Estimates, from a fitted model

# ML-estimated mean atomic volume [Å³ per atom]; ML-estimated highest optical phonon frequency [cm⁻¹]; ML-estimated Young modulus [GPa]
Mg<sub>3</sub>Si<sub>4</sub>As<sub>2</sub>O<sub>14</sub> | 12.17 1100 120
Sc<sub>2</sub>SnC<sub>8</sub>Cl<sub>2</sub>O<sub>8</sub> (space group No. 14) | 18.75 2000 29.9
Tm<sub>3</sub>Ni<sub>3</sub>As<sub>4</sub> | 17.05 260 145
NaC6H3NF5 (space group P21) | 11.26 2900 16.3
SrNiSe<sub>2</sub>O<sub>6</sub> | 14.46 850 72
BaEu<sub>2</sub>PtS<sub>5</sub> | 23.3 330 73
Tb<sub>2</sub>GePb | 25.6 180 100
Lu2YbBrO4 (space group P4/mmm) | 15.45 650 127